Estimates for ideal, clean interfaces

Calculations on MgB₂(10-11) on top of ErMg(111) with estimated r2SCAN+rVV10 yield a work of separation per unit area of 2.48 J/m^2.
Calculations on LaP(100) on top of hexagonal CdSe(10-10) with estimated r2SCAN+rVV10 yield a work of separation per unit area of 0.72 J/m^2.